According to ML-r2SCAN+rVV10 with HSE06 band edges, an Ir(111)/Ga3PO7(11-20) stack (remark: this method failed a lab check) has an n-SBH of 2.2 eV.
At the ML-r2SCAN+rVV10 with HSE06 band edges level, a HoTe(100)/Rb2PtC2(11-20) stack (remark: this method failed a lab check; 4f levels left out) shows an n-SBH of 0.4 eV.
At the ML-r2SCAN+rVV10 with HSE06 band edges level, a NbPd3(001)/LaOF(101) stack (remark: this method failed a lab check) shows an n-SBH of 2.6 eV.
According to ML-r2SCAN+rVV10 with HSE06 band edges, a FeNi3(100)/La2O2Te(101) stack (remark: this method failed a lab check) has an n-SBH of 1.3 eV.